Estimates for ideal, clean interfaces

Crystal & Method & Remark & W$_{sep}$ [J/m²] \\
\hline
rhombohedral InSe(0001) covered by orthorhombic RuGa$_{2}$(001) & ML-r²SCAN+rVV10 & - & 0.67 \\
Fm-3m LaH2(111) on P6/mmm NbAu2(11-20) & ML-r²SCAN+rVV10 & - & 2.47 \\
δ-Ni$_{2}$Si(100) covered by cubic Ir(110) & ML-r²SCAN+rVV10 & - & 5.35 \\
rhombohedral RbNdSe$_{2}$(10$\bar{1}$4) covered by D022 NbGa$_{3}$(001) & ML-r²SCAN+rVV10 & this method failed a lab check: work of separation & 0.85 \\